{"compound": "ZrYGe2", "space_group": "No. 63", "method": "ML-r2SCAN+rVV10", "bulk elastic modulus [GPa]": 106}
{"compound": "single-layer platinum disulfide in contact with titanium ditelluride", "method": "ML-r2SCAN+rVV10 with HSE06 band edges", "remark": "this method failed a lab check", "ΦBn [eV]": 0.79}
{"compound": "Ag2Zn3Tl4F12", "space_group": "No. 55", "method": "ML-r2SCAN+U", "bulk elastic modulus [GPa]": 62}
{"compound": "GaAs0.75Sb0.25/In0.6875Ga0.3125As0.3125P0.6875 heterojunction, pseudomorphic on GaAs(110)", "method": "ML-HSE06 + SOC", "remark": "this method failed a lab check", "Ec(In0.6875Ga0.3125As0.3125P0.6875) - Ec(GaAs0.75Sb0.25) [eV]": -0.16}
{"compound": "scandium(0001) on top of scandium nitride (001)", "method": "ML-r2SCAN+rVV10 with HSE06 band edges", "ΦBn [eV]": -0.56}
{"compound": "cubic argon(111) on top of cubic V3Ge(100)", "method": "ML-r2SCAN+rVV10", "remark": "this method failed a lab check", "work per unit area to separate the interface into two free surfaces [J/m²]": 0.34}
{"compound": "Rh2Th3Ge2", "space_group": "No. 71", "method": "ML-r²SCAN", "formation enthalpy [eV/atom]": -0.92}
{"compound": "CuLa3Ge3", "space_group": "No. 44", "method": "ML-r²SCAN", "formation enthalpy [eV/atom]": -0.80}